Predictions of a model fitted to DFT for real and hypothetical materials.

ML-HSE06, on the structure from r2SCAN run on Rb2Zr6O13 (C2/m) finished: ε∞ (HSE06) = 3.60
ML-r2SCAN run on monoclinic Ba2CaUO6 (P2_1) finished: ion-clamped dielectric constant = 3.92
ML-HSE06 run on Ca2La2O5 (I4mm) finished: ion-clamped dielectric constant = 3.76
ML-HSE06 run on monoclinic BiGaHf2Ti4O16 (P2/c) finished: ion-clamped dielectric constant = 5.16
ML-r2SCAN and r2SCAN+rVV10 run on orthorhombic BaZnMnTe3 (Cmcm) finished: ion-clamped dielectric constant = 8.01
ML-r2SCAN run on Sc4SeS5 (C2/m) finished: r2SCAN electronic dielectric constant = 7.35
ML-HSE06 run on monoclinic NbZn3Mo2O8 (C2) finished: ion-clamped dielectric constant = 5.11
ML-r2SCAN+U and HSE06 run on Ga3Al3O8 (P-1) finished: ion-clamped dielectric constant = 3.37